Machine-learning estimates, not calculations

wurtzite GaN, nearest-neighbor Sc<sub>Ga</sub>–P<sub>Ga</sub> pair; ML-predicted HSE06; pairing energy for (P<sub>Ga</sub>–Sc<sub>Ga</sub>)<sup>0</sup> from P<sub>Ga</sub><sup>0</sup> + Sc<sub>Ga</sub><sup>0</sup> (energy cost of separating the pair) 0.42 eV
HfO2 in Pca21, Al on Hf's site next to interstitial N; ML-HSE06; pairing energy for neutral pair from neutral constituents (energy cost of separating the pair) 2.56 eV
zincblende SiC, nearest-neighbor K<sub>i</sub>–P<sub>Si</sub> pair; estimated HSE06; pairing energy for E<sub>F</sub> = E<sub>v</sub> + E<sub>g</sub>/2 (energy cost of separating the pair) -0.51 eV